Every entry in this file is a machine-learned estimate of what the listed functional would return, not a calculated or measured result. Some random noise has been added.

The entry for the Ru_Zr-Pt_Zr associate in zircon-type ZrSiO4 records the surrogate HSE06 binding energy (positive if they attract) (between neutral defects) as about 1.2 eV.
For an extra Fe atom between lattice sites held at the dopant-decorated vacancy SnV in diamond-cubic germanium, surrogate HSE06 gives the neutral-interstitial binding energy as about 3.0 eV.
Result for the Hf interstitial at the buried interface of NbGe2-covered Si(110) (remark: an idealized interface), surrogate r2SCAN level, segregation energy per dopant atom: -2.7 eV.
Modelling a N interstitial defect next to a Sc interstitial defect in ZnTe (F-43m) with surrogate HSE06, one finds that the binding energy (positive if they attract) (between neutral defects) is about 3.2 eV.
If surrogate r2SCAN is used for a substitutional S atom at the interface of Si(111) with an overlayer of TaN (remark: an idealized interface), the resulting interfacial segregation energy (energy at the preferred interface site, taking the semiconductor interior as zero) is about -0.9 eV.
